Machine-learning estimates (not calculations):

Calculations on MgZn2F6 (P-31m) with ML-DFT-r2SCAN yield a hole mass of 5.3 m_e. Calculations on Mg3Si8H6Se16 (#2) with ML-r2SCAN and r2SCAN+rVV10 yield an electronic permittivity of 4.57. Calculations on the beryllium manganese fluoride BeMn2F6 (#62) with ML-r2SCAN+U and HSE06 yield an electronic permittivity of 2.13. With ML-HSE06 with spin–orbit coupling, we obtain for the junction between In0.75Ga0.25As0.5Sb0.5 and AlSb0.875As0.125, pseudomorphic on InP(001) (remark: this method failed a lab check) a hole barrier from the first layer into the second of 0.30 eV.